Estimates, from a fitted model

# ML-estimated volume per atom [Å³]; ML-estimated thermal conductivity [W/(m K)]; ML-estimated formation energy [eV/atom]; ML-estimated Debye temperature [kelvins]
RbAg2BiS3: 25.4 0.292 -0.52 163
AsFe1.8LiO12Se2V0.2: 12.62 2.98 -1.3 401
CoC10IO4F5: 15.63 2.20 -0.78 206
Ho2Al3Sn: 21.6 17.6 -0.61 321
Rb6InSb3Se14: 32.7 0.481 -0.76 144
NiH8S2Mo2N6: 11.68 2.89 -0.24 313
LiMgBO3: 9.04 5.2 -2.8 689
Eu5FO12Sn3: 13.80 3.09 -2.9 378